Task: estimate the ML-r2SCAN+U and HSE06 result for Eu2ScTaO6 (No. 14).
Answer: static dielectric constant 25.6

Task: estimate the ML-DFT-r2SCAN result for La2Mg18Ag3Pd15 (No. 10).
Answer: estimated band gap 0.00 eV

Task: estimate the ML-r2SCAN+U+rVV10 result for Mg2NiN6O18 (No. 198) (remark: without LO-TO splitting).
Answer: highest zone-center phonon 1564 cm-1

Q: What does ML-HSE06+SOC give for In0.4375Al0.5625As0.625Sb0.375/In0.1875Al0.8125As0.125Sb0.875 on In0.25Al0.75Sb(001) (remark: this method failed a lab check)?
A: The electron barrier from the first layer into the second is 0.65 eV.

Q: What does ML-DFT-HSE06 give for C4H8Br2O2Sn (No. 14)?
A: The estimated band gap is 4.56 eV.

Q: What does ML-DFT-r2SCAN give for LiBa3RuO6 (No. 167)?
A: The bulk modulus is 89 GPa.

Task: estimate the ML-HSE06+SOC result for the InAs1−xSbx (x = 0.125)–Hg0.0625Zn0.25Cd0.6875S0.0625Se0.9375 heterointerface (substrate: InAs(001)) (remark: this method failed a lab check).
Answer: hole barrier from the first layer into the second 0.83 eV

Q: What does ML-DFT-r2SCAN give for Li on GaN(000-1)?
A: The interface energy is 0.09 J/m².

Q: What does ML-r2SCAN+rVV10 give for ML ZrNCl on a Ru(0001) electrode?
A: The unrelaxed work of separation is 0.48 J/m².

Task: estimate the ML-r2SCAN+rVV10 with HSE06 band edges result for Fm-3m NiSi2(111) on P-4m2 Ga2AsP(100) [zincblende (110)] (remark: this method failed a lab check).
Answer: electron barrier 1.07 eV

Task: estimate the ML-DFT-HSE06 result for BaTiIrO6 (No. 149).
Answer: estimated band gap 1.96 eV

Task: estimate the ML-DFT-r2SCAN result for the (0001) facet of Ca6O8S (No. 148).
Answer: ionization potential 4.81 eV

Task: estimate the ML-HSE06+SOC result for the In0.1875Al0.125Ga0.6875As0.875Sb0.125–In0.25Ga0.75As0.6875P0.3125 heterointerface (substrate: GaAs0.6875P0.3125(001)) (remark: this method failed a lab check).
Answer: hole barrier from the first layer into the second 0.31 eV

Task: estimate the ML-HSE06+SOC result for the InxGa1−xAs (x = 0.5)–AlSb heterointerface (substrate: GaSb(001)) (remark: this method failed a lab check).
Answer: electron barrier from the first layer into the second 1.31 eV

Q: What does ML-DFT-r2SCAN give for amorphous Sn0.58Ti0.25Zn0.17O1.83 (remark: a learned potential made the glass)?
A: The static dielectric constant is 16.9.

Task: estimate the ML-r2SCAN+rVV10 result for the (011) surface of BaIn2Se4 (Cccm).
Answer: ionization potential 6.15 eV